Throughout this document, values are a machine-learned model's estimates of what the named functional would produce, not calculations or measurements. Some random noise has been added.

With the ML-estimated r2SCAN functional, the interface segregation energy (lowest-energy interface site minus semiconductor bulk site) for Cu at an interstitial site where Ir2Si meets SiGe(001) (remark: an idealized interface) works out to -1.9 eV.
As for an interstitial Al atom at the interface between Ta5Si3 and Si(111) (remark: an idealized interface), the interface segregation energy (lowest-energy interface site minus semiconductor bulk site) with ML-estimated r2SCAN comes out at -1.87 eV.
The best-site segregation energy for one B atom in place of a host Ge atom at the interface between Y3Si5 (AlB2 type with ordered vacancies) and Ge(001) (remark: an idealized interface), according to ML-estimated r2SCAN, is about -0.67 eV.
According to ML-estimated r2SCAN, the best-site segregation energy (interface minus semiconductor interior) for a single B interstitial at the Si(111) face beneath a layer of WP2 (remark: an idealized interface) equals about -3.80 eV.
Here the best-site segregation energy for the Cr3Si (A15)/SiGe(001) interface with the Ru interstitial (remark: an idealized interface) is given by ML-estimated r2SCAN as -3.22 eV.
